Compound	Symmetry	System	Functional	Remark	Result
Sn in hcp Co at 400 K	-	-	ML-r2SCAN	-	free energy of grain boundary segregation -0.6 eV
Co2ZnO3	Cmc21	carriers: electrons	ML-HSE06 with spin-orbit coupling where it matters, over all directions	-	m<sub>e</sub>* 0.3 m_0
ScCoRhSi2	I-4m2	-	ML-HSE06	-	predicted VBM–CBM gap 0.0 eV
tetragonal K<sub>2</sub>PdCl<sub>4</sub>(201)/cubic ScNiSb(110)	-	-	ML-r2SCAN+rVV10 with HSE06 band edges	-	E<sub>v</sub>(K<sub>2</sub>PdCl<sub>4</sub>) - E<sub>v</sub>(ScNiSb) -2.7 eV
amorphous Mg<sub>0.7</sub>Ga<sub>0.3</sub>O<sub>1.15</sub>/GaN interface	-	-	ML-r2SCAN with hybrid band edges	a learned potential made the glass; this method failed a lab check	E<sub>c</sub>(Mg<sub>0.7</sub>Ga<sub>0.3</sub>O<sub>1.15</sub>) - E<sub>c</sub>(GaN) 0.7 eV
(041)-oriented Rh<sub>2</sub>Fe<sub>4</sub>O<sub>9</sub> surface	Pbam, no. 55	-	ML-r2SCAN	-	surface energy per unit area 1.4 J/m2
Ba<sub>6</sub>CuAg<sub>2</sub>	C2/m, no. 12	-	ML-r2SCAN	-	ω<sub>p</sub> 2.1 eV
Zn(0001) on LaPO4(001) (monazite structure)	-	-	ML-r2SCAN+rVV10 with HSE06 band edges	-	n-SBH 3.0 eV
Mn<sub>3</sub>CdSiBiS<sub>7</sub>	P4/nnc, no. 126	-	ML-r2SCAN	-	m<sub>e</sub>* 0.8 m_0
Li<sub>2</sub>CdGa<sub>2</sub>O<sub>5</sub>	C222, no. 21	-	an ML model of a calculation of effective masses (r2SCAN on HSE06's structure, without spin-orbit coupling)	-	average effective mass of holes 2.8 m_0
ScBr<sub>2</sub>F	Immm, no. 71	-	ML-r2SCAN	-	high-frequency dielectric constant 3.4
La<sub>2</sub>Ti<sub>3</sub>SbO<sub>8</sub>	P3m1, no. 156	neutral titanium vacancy, Ti-rich	ML-r2SCAN+U	-	defect formation energy 2.7 eV
orthorhombic MoO<sub>3</sub>(100)/rhombohedral BaGeF<sub>6</sub>(01-12)	-	-	ML-r2SCAN+rVV10 with HSE06 band edges	-	E<sub>v</sub>(MoO<sub>3</sub>) - E<sub>v</sub>(BaGeF<sub>6</sub>) 0.9 eV
cubic GaSb(110)/monoclinic Ba<sub>2</sub>TiO<sub>4</sub>(010)	-	-	ML-r2SCAN+rVV10 with HSE06 band edges	-	E<sub>v</sub>(GaSb) - E<sub>v</sub>(Ba<sub>2</sub>TiO<sub>4</sub>) 2.9 eV
non-crystalline (La<sub>0.41</sub>Al<sub>0.34</sub>Lu<sub>0.25</sub>)<sub>2</sub>O<sub>3</sub>	-	-	ML-r2SCAN with HSE06's shift	a learned potential made the glass; this method failed a lab check	predicted E<sub>Tauc</sub> 5.5 eV
LaAu2Hg3	P6/mmm	-	ML-r2SCAN	-	predicted VBM–CBM gap 0.0 eV